Machine-learning estimates, not calculations

| crystal | space group | system | method | remark | result |
|---|---|---|---|---|---|
| Ga2O3 | - | Fe atom at an interstitial site with charge +4, β-phase | ML-predicted r2SCAN | - | activation energy for migration 0.87 eV |
| 4H-SiC | - | interstitial Li and a vacancy on the Si sublattice on neighbouring sites | ML-HSE06 | - | binding energy for E_F pinned at mid-gap 2.49 eV |
| HfSiO4 | I41/amd | mobile interstitial Au in charge state +3, zircon-type | ML-estimated HSE06 | - | migration barrier 0.97 eV |
| GaAs | - | C(i) carrying total charge -1, zinc-blende | ML-estimated r2SCAN | - | migration barrier 0.91 eV |
| periclase (MgO) | - | single Li atom replacing Mg directly beside substitutional C on the Mg site | surrogate HSE06 | shallow levels aren't counted | +1/-1 transition level relative to the CBM (downward) 1.87 eV |
| bulk 2H-WSe2 | - | Zn_W-K_i complex | surrogate HSE06 | - | neutral binding energy 1.75 eV |
| zinc-blende GaSb | F-43m | interstitial Na adjacent to the As-on-Ga substitution | surrogate HSE06 | - | fixed-charge binding energy (q = -1) 0.32 eV |
| CaF2 | - | interstitial Br [+1], fluorite-type | ML-r2SCAN | - | long-range migration barrier 1.3 eV |